These calculated values have been blurred a little, so none is exact.

The table lists the approximate DFT (r2SCAN) (0/−) charge transition level above the VBM for Ca on Sn's site in rutile SnO2 (P42/mnm) as 0.3 eV.
If approximate PBE0 is used for the N_O–C_Si center in quartz (silica) (P3221), the resulting (0/−) charge transition level above the VBM is 4.42 eV.
We consider Na on Mg's site next to a vacancy of Mg in MgO (Fm-3m), for which the approximate DFT (r2SCAN) (+/0) charge transition level above the VBM is about -0.5 eV.
Note on the Zn_Sn–Ta_Sn center in rutile tin dioxide (P42/mnm): (+/0) charge transition level above the VBM with approximate hybrid DFT (HSE06) is 0.38 eV.
For V_N in c-boron nitride (remark: v_N can rearrange into a lower defect), the approximate DFT (r2SCAN) (3+/2+) charge transition level above the VBM is -0.5 eV.
The approximate PBE0 data give the (3−/5−) charge transition level above the VBM for the Si_Hf–F_O center in monoclinic ordered Hf0.5Zr0.5O2 (Pc, modeled as an ordered alloy) (remark: some electrons of F_O–Si_Hf(-3) may be the host's own; some electrons of F_O–Si_Hf(-5) may be the host's own; F_O–Si_Hf(-5) may not be converged) as about 6.0 eV.
Note that the approximate DFT (r2SCAN) (0/2−) charge transition level above the VBM for the Al_Hf–Al_Hf center in orthorhombic hafnium oxide (Pca21) (remark: the host may rearrange around Al_Hf–Al_Hf(0)) is 0.8 eV.
The entry for S on O's site next to interstitial Ga in beta-Ga2O3 (C2/m) (remark: S_O–Ga_i(+5) may not be converged; S_O–Ga_i(+3) may not be converged) records the approximate DFT (r2SCAN) (5+/3+) charge transition level above the VBM as 0.03 eV.
